Surrogate-model predictions

* TiSe₂ (0001) [P3̄m1] on a Mo₃Si (111) [Pm3̄n] substrate: surrogate r²SCAN+rVV10 interfacial work of separation 2.09 J/m2
* LaNi₂ (111) [Fd3̄m] on a V₅Si₃ (101) [I4/mcm] substrate: surrogate r²SCAN+rVV10 interfacial work of separation 2.77 J/m2
* R3m BaTiO3(11-20) on I41/a SrAu2O4(110): surrogate r²SCAN+rVV10 interfacial work of separation 1.5 J/m2
* P6/mmm HfB2(0001) on Fdd2 Y3Ge5(010): surrogate r²SCAN+rVV10 interfacial work of separation 3.33 J/m2
* Sn (100) [I4₁/amd] on a KLaS₂ (101̄4) [R3̄m] substrate: surrogate r²SCAN+rVV10 (remark: this method failed a lab check: work of separation) interfacial work of separation 0.48 J/m2
* R-3m GeSb2Te4(0001) on R-3m B(10-11): surrogate r²SCAN+rVV10 interfacial work of separation 1.73 J/m2
* BaTiO₃ (110) [P4mm] on a Si₃Ge (112) [P4̄m2] [diamond structure (110)] substrate: surrogate r²SCAN+rVV10 interfacial work of separation 1.97 J/m2
* CdCl₂ (0001) [R3̄m] on a K₂HgO₂ (001) [I4/mmm] substrate: surrogate r²SCAN+rVV10 interfacial work of separation 0.19 J/m2
* P42/mnm MoO2(001) on P213 RuSi(100): surrogate r²SCAN+rVV10 (remark: this method failed a lab check: work of separation) interfacial work of separation 2.61 J/m2
* Ga(010) on TaN(11−20) (ε-TaN structure): surrogate r²SCAN+rVV10 (remark: this method has passed no lab check, and failed one on pairs that react) interfacial work of separation 1.44 J/m2
* PtGe₂ (110) [Pnnm] on a Pt (111) [Fm3̄m] substrate: surrogate r²SCAN+rVV10 interfacial work of separation 3.2 J/m2
* K₂SO₄ (001) [Pnma] on a Gd₃GaO₆ (110) [Cmc2₁] substrate: surrogate r²SCAN+rVV10 interfacial work of separation 1.16 J/m2
* P6/mmm ScB2(0001) on Pm-3m Ti3AlN(100): surrogate r²SCAN+rVV10 interfacial work of separation 4.88 J/m2
* Fm-3m LaBi(100) on F-43m ZnTe(110): surrogate r²SCAN+rVV10 (remark: this method failed a lab check: work of separation) interfacial work of separation 0.46 J/m2
* Nb₅Si₃ (101) [I4/mcm] on a Sn (100) [I4₁/amd] substrate: surrogate r²SCAN+rVV10 interfacial work of separation 2.58 J/m2
* Nb (110) [Im3̄m] on a Ti₃SiC₂ (0001) [P6₃/mmc] substrate: surrogate r²SCAN+rVV10 interfacial work of separation 4.8 J/m2